Surrogate-model predictions

Within surrogate r2SCAN+rVV10, monoclinic Hf2Te(001)/tetragonal Zr5Te4(110) is found to have a work of separation per unit area of 1.43 J/m^2.
tetragonal MnF2(100)/cubic K2SnCl6(100) was studied in surrogate r2SCAN+rVV10, where its work of separation per unit area equals 0.27 J/m^2.
Pm-3m LiTl(111) on R-3m RbNdSe2(0001) was studied in surrogate r2SCAN+rVV10 (remark: this method failed a lab check: work of separation), where its work of separation per unit area equals 0.42 J/m^2.
Pm-3m ScPt(110) on P-31c Ti3O(0001) was studied in surrogate r2SCAN+rVV10, where its work of separation per unit area equals 3.43 J/m^2.
cubic Co(111)/cubic Cs(100) was studied in surrogate r2SCAN+rVV10, where its work of separation per unit area equals 1.15 J/m^2.
cubic Mo3Ga(110)/cubic ZrO2(110) was studied in surrogate r2SCAN+rVV10 (remark: this method failed a lab check: work of separation), where its work of separation per unit area equals 2.26 J/m^2.
Within surrogate r2SCAN+rVV10, P-62m TaN(10-10) on R-3m LaCuO2(11-20) (remark: this method failed a lab check: work of separation) is found to have a work of separation per unit area of 2.61 J/m^2.
tetragonal La2BiO2(101)/tetragonal Co2B(110) was studied in surrogate r2SCAN+rVV10, where its work of separation per unit area equals 2.62 J/m^2.
Within surrogate r2SCAN+rVV10, monoclinic Ca3V2O8(11-2)/tetragonal Cu2ZnGeSe4(103) is found to have a work of separation per unit area of 0.74 J/m^2.
orthorhombic TiSi(110)/tetragonal BiOI(001) was studied in surrogate r2SCAN+rVV10 (remark: this method failed a lab check: work of separation), where its work of separation per unit area equals 0.52 J/m^2.
Within surrogate r2SCAN+rVV10, an Al(111)/MoB2(01−12) (rhombohedral MoB2 type) stack (remark: this method has passed no lab check, and failed one on pairs that react) is found to have an interface separation energy of 3.03 J/m^2.
Within surrogate r2SCAN+rVV10, rhombohedral MoB2(10-14)/hexagonal Mo2GaC(0001) is found to have a work of separation per unit area of 4.92 J/m^2.
tetragonal Mo2B(211)/tetragonal CuAu(110) was studied in surrogate r2SCAN+rVV10, where its work of separation per unit area equals 3.36 J/m^2.
cubic NdSb(100)/cubic Ni3Si(100) was studied in surrogate r2SCAN+rVV10, where its work of separation per unit area equals 2.66 J/m^2.
hexagonal MoN(11-20)/tetragonal BaCu2O2(100) was studied in surrogate r2SCAN+rVV10 (remark: this method failed a lab check: work of separation), where its work of separation per unit area equals 1.64 J/m^2.
a Fe(110)/LaInO3(100) (orthorhombic perovskite type) stack was studied in surrogate r2SCAN+rVV10 (remark: this method failed a lab check: a work of adhesion's change between two substrates), where its interface separation energy equals 2.08 J/m^2.
C2/m Pt3Si(110) on P-3m1 Ta2C(0001) was studied in surrogate r2SCAN+rVV10, where its work of separation per unit area equals 5.55 J/m^2.
cubic NdMg2(111)/hexagonal Ti2AlN(0001) was studied in surrogate r2SCAN+rVV10, where its work of separation per unit area equals 2.91 J/m^2.
Immm V3B4(001) on P3121 BiPO4(10-10) was studied in surrogate r2SCAN+rVV10 (remark: this method failed a lab check: work of separation), where its work of separation per unit area equals 2.4 J/m^2.
cubic LaRh2(100)/cubic ZrC(100) was studied in surrogate r2SCAN+rVV10, where its work of separation per unit area equals 2.49 J/m^2.
rhombohedral LaCuO3(01-12)/hexagonal Zr5Ge3(10-10) was studied in surrogate r2SCAN+rVV10, where its work of separation per unit area equals 7.18 J/m^2.
Within surrogate r2SCAN+rVV10, tetragonal Gd2BiO2(001)/cubic ZrRh3(111) is found to have a work of separation per unit area of 3.13 J/m^2.
Within surrogate r2SCAN+rVV10, a La(111)/Li-terminated LiAlO2(101) (γ-LiAlO2 type) stack (remark: this method failed a lab check: a work of adhesion's change between two substrates) is found to have an interface separation energy of 0.89 J/m^2.
cubic ZnTe(100)/tetragonal LaCuOSe(102) was studied in surrogate r2SCAN+rVV10, where its work of separation per unit area equals 0.63 J/m^2.
tetragonal Gd2BiO2(101)/cubic Pd(110) was studied in surrogate r2SCAN+rVV10, where its work of separation per unit area equals 2.5 J/m^2.
cubic Au(110)/hexagonal ScB2(11-20) was studied in surrogate r2SCAN+rVV10, where its work of separation per unit area equals 3.07 J/m^2.
Within surrogate r2SCAN+rVV10, a Pb(001)/GeO2(0001) (quartz structure) stack (remark: this method failed a lab check: a work of adhesion's change between two substrates) is found to have an interface separation energy of 0.38 J/m^2.
hexagonal ZnO(11-20)/tetragonal SrMoO4(001) was studied in surrogate r2SCAN+rVV10, where its work of separation per unit area equals 1.21 J/m^2.
Within surrogate r2SCAN+rVV10, P6/mmm YbSi2(10-11) on Pm-3m SrHg(111) is found to have a work of separation per unit area of 1.24 J/m^2.
tetragonal Nb3B2(111)/trigonal Ag2BaS2(10-11) was studied in surrogate r2SCAN+rVV10 (remark: this method failed a lab check: work of separation), where its work of separation per unit area equals 1.97 J/m^2.
Within surrogate r2SCAN+rVV10, cubic NdSe(100)/rhombohedral Ti2O3(01-12) is found to have a work of separation per unit area of 1.31 J/m^2.
Within surrogate r2SCAN+rVV10, tetragonal YSi2(001)/tetragonal ZnIn2Se4(100) (remark: this method failed a lab check: work of separation) is found to have a work of separation per unit area of 0.71 J/m^2.